Rough figures, taken from calculations and perturbed at random

- wurtzite GaN, interstitial Li atom in the first coordination shell of Li occupying one Ga site: approximate HSE06 0/-1 level, VBM-referenced 0.76 eV
- o-HfO2 [Pca21], Ta on the Hf sublattice paired with substitutional Sc on the Hf site at nearest-neighbour distance: approximate HSE06 +1/0 charge-state transition energy above the VBM 0.38 eV
- wurtzite AlN [P63mc], Mg on Al's site next to a vacancy of N: approximate HSE06 +1/0 level relative to the VBM 1.95 eV
- alpha-Al2O3 [R-3c], nearest-neighbour pair of the C_O substitutional defect and Ti occupying one Al site: approximate HSE06 (remark: C_O–Ti_Al(-3) has rearranged away from the named sites) thermodynamic charge transition level (-2/-3) from the valence band 7.36 eV
- Hf0.5Zr0.5O2 in hafnia's polar orthorhombic form, with Hf and Zr in alternate (001) planes, V_Zr defect directly beside a vacant O site: approximate HSE06 (remark: the host may rearrange around v_O–v_Zr(+1); the host may rearrange around v_O–v_Zr(0)) +1/0 level, VBM-referenced 0.66 eV
- hexagonal La2O3, nearest-neighbour pair of N on the O sublattice and N at a site normally held by O: approximate HSE06 (remark: a level of N_O–N_O may be missing) ε(+2/-2) − E_V 3.68 eV
- beta-Si3N4 [P63/m], C on Si's site next to Hf on Si's site: approximate HSE06 thermodynamic +1/0 level above the valence band 0.4 eV
- β-Ga2O3 [C2/m], C substituting for O next to In on the Ga site: approximate HSE06 (remark: C_O–In_Ga(+4) may not be converged) transition level above valence band (+4/+3) 2.11 eV